Machine-learning estimates, not calculations

Formula	Method	Work of separation [J/m²]
Fm-3m TiC(100) on P4/mmm Ba2Nb5O9(001)	estimated r²SCAN+rVV10	2.5
fcc Ag(110)/tetragonal Ni2B(110)	estimated r²SCAN+rVV10	2.6